Estimates, from a fitted model

# ML-estimated formation enthalpy [eV/atom]; ML-estimated total thermal conductivity [W/(m K)]; ML-estimated bulk modulus [gigapascals]; ML-estimated volume per atom [Å³]
ClO₅TbTe₂ is -1.99, 1.23, 44, 16.8
Bi₃Ba₅ is -1.05, 0.88, 29, 44
ZnGeF₆ is -2.74, 4.56, 26, 12.1
Li6MnSe5 is -1.23, 1.87, 37, 19.8
Nb0.8Ti0.2N is -1.33, 41.1, 300, 10.3
GaSi₁₂O₅ is -0.90, 9.0, 73, 17.6
Br2O7 (C2/c) is 0.09, 3.22, 13, 15.3
MoF₂O₂ (Cc, No. 9) is -2.25, 2.30, 22, 14.2